Approximate values: calculated results with some random noise added.

Property: migration energy along [1 0 1]; system: Co interstitial migration in ZrO₂ (P2₁/c, monoclinic, +2 charge state, unpaired electrons: 1) (remark: If the spin changes on the way, to 3 unpaired electrons, the barrier in r2SCAN could be as low as 2.90 eV; If the spin changes on the way, to 3 unpaired electrons, the barrier in HSE06 could be as low as 2.59 eV); approximate r²SCAN value: 3.31 eV.
For a MoSi₂N₄/MoₓW₁₋ₓTe₂ (x = 0.75) van der Waals heterostructure (remark: this method failed a lab check: barrier for holes), the approximate r²SCAN+rVV10 with HSE06 band edges valence band offset (Mo₀.₇₅W₀.₂₅Te₂ relative to MoSi₂N₄) is 1.20 eV.
Here the work of separation per unit area for cubic AlAs(110) on an orthorhombic GeSe(100) substrate is given by approximate r²SCAN+rVV10 as 0.1 J/m².
Result for substitutional Sb on Si site 1 of plane 2, with 4 Si nearest neighbors, in sample 2 of an amorphous Y₀.₃₃Si₀.₆₇ contact to Si, approximate r²SCAN (VASP, relaxed) level, n-SBH change: about -0.43 eV.
